Estimates for ideal, clean interfaces

Q: What does ML-predicted r2SCAN+rVV10 give for the Ni3Sn4(20-1) (C2/m)/Sn(101) (I4_1/amd) interface?
A: The interfacial work of separation is 1.9 J/m2.

Task: estimate the ML-predicted r2SCAN+rVV10 result for the Ta5Si3(110) (I4/mcm)/Pt2B(0001) (P6_3/mmc) interface.
Answer: interfacial work of separation 4.9 J/m2

Task: estimate the ML-predicted r2SCAN+rVV10 result for the Cd(10-10) (P6_3/mmc)/Ti3O(10-10) (P-31c) interface.
Answer: interfacial work of separation 2.4 J/m2

Q: What does ML-predicted r2SCAN+rVV10 give for the MgO(100) (Fm-3m)/KBr(100) (Fm-3m) interface?
A: The interfacial work of separation is 0.3 J/m2.

Q: What does ML-predicted r2SCAN+rVV10 give for Im-3m Ta(110) on P63/mmc Er(10-11)?
A: The interfacial work of separation is 3.2 J/m2.

Q: What does ML-predicted r2SCAN+rVV10 give for the Y3Ge5(010) (Fdd2)/HoHg(100) (Pm-3m) interface?
A: The interfacial work of separation is 2.4 J/m2.

Task: estimate the ML-predicted r2SCAN+rVV10 result for Al(111) on PbWO4(101) (scheelite structure) (remark: this method failed a lab check: a work of adhesion's change between two substrates).
Answer: interfacial work of separation 0.7 J/m2

Task: estimate the ML-predicted r2SCAN+rVV10 result for the BaGeF6(10-10) (R-3m)/RbDyO2(10-14) (R-3m) interface.
Answer: interfacial work of separation 0.7 J/m2